Pd on Mg's site in Mg3WO6 (space group R-3) was studied in ML-r²SCAN with HSE06 band edges (remark: further charges may be stable), where its Ec − ε(0/+) equals 2.52 eV.